Estimates for ideal, clean interfaces

Crystal & Theory & Work of separation [J m⁻²] \\
\hline
Chevrel-phase Mo₃Te₄(011̄2)/cubic V₃Sn(100) & ML-predicted r²SCAN+rVV10 & 1.8 \\
monoclinic Nb₆C₅(111̄)/tetragonal W₂B(211) & ML-predicted r²SCAN+rVV10 & 4 \\